Estimated by a model fitted to DFT

{"compound": "CdTe(110) (F-43m)/La2O3(01-11) (P-3m1)", "method": "ML-estimated r²SCAN+rVV10", "work of separation [J/m²]": 0.43}
{"compound": "LuMg(110) (Pm-3m)/YPt2(100) (Fd-3m)", "method": "ML-estimated r²SCAN+rVV10", "work of separation [J/m²]": 3.31}
{"compound": "Mo3Ga(110) (Pm-3n)/ThTe(110) (Pm-3m)", "method": "ML-estimated r²SCAN+rVV10", "work of separation [J/m²]": 3.17}
{"compound": "NbP(001) (I41md)/GaSb(110) (F-43m)", "method": "ML-estimated r²SCAN+rVV10", "remark": "this method failed a lab check: work of separation", "work of separation [J/m²]": 2.5}
{"compound": "I4/mcm Mo5Ge3(110) on Fm-3m Pd(110)", "method": "ML-estimated r²SCAN+rVV10", "work of separation [J/m²]": 4.06}
{"compound": "Ti2AlC(0001) (P63/mmc)/CaPtO3(110) (Cmcm)", "method": "ML-estimated r²SCAN+rVV10", "remark": "this method failed a lab check: work of separation", "work of separation [J/m²]": 7.33}
{"compound": "NbC(100) (Fm-3m)/PdTe(0001) (P63/mmc)", "method": "ML-estimated r²SCAN+rVV10", "work of separation [J/m²]": 1.92}
{"compound": "CuTe(001) (Pmmn)/RuSb2(010) (Pnnm)", "method": "ML-estimated r²SCAN+rVV10", "remark": "this method failed a lab check: work of separation", "work of separation [J/m²]": 0.36}
{"compound": "Fe3Al(100) (Fm-3m)/Ni3Sn4(001) (C2/m)", "method": "ML-estimated r²SCAN+rVV10", "work of separation [J/m²]": 3.72}
{"compound": "Be(10-11) (P63/mmc)/Cs(110) (Im-3m)", "method": "ML-estimated r²SCAN+rVV10", "work of separation [J/m²]": 0.97}
{"compound": "Fddd TiSi2(010) on P63/mmc GaS(0001)", "method": "ML-estimated r²SCAN+rVV10", "remark": "this method failed a lab check: work of separation", "work of separation [J/m²]": 0.34}
{"compound": "C2/m TaAs2(10-1) on I41/amd Sn(101)", "method": "ML-estimated r²SCAN+rVV10", "work of separation [J/m²]": 1.13}
{"compound": "WC(10-10) (P-6m2)/BaPdS2(010) (Cmcm)", "method": "ML-estimated r²SCAN+rVV10", "remark": "this method failed a lab check: work of separation", "work of separation [J/m²]": 1.01}
{"compound": "Ru(0001) on Ca-ended CaZrO3(010) (orthorhombic perovskite structure)", "method": "ML-estimated r²SCAN+rVV10", "remark": "this method failed a lab check: a work of adhesion's change between two substrates", "work of separation [J/m²]": 1.23}
{"compound": "LaGa2(0001) (P6/mmm)/ZrO2(111) (Fm-3m)", "method": "ML-estimated r²SCAN+rVV10", "remark": "this method failed a lab check: work of separation", "work of separation [J/m²]": 1.35}
{"compound": "Ce(001)–molybdenum disilicide-type WSi2(110) interface", "method": "ML-estimated r²SCAN+rVV10", "remark": "this method has passed no lab check, and failed one on pairs that react", "work of separation [J/m²]": 3.08}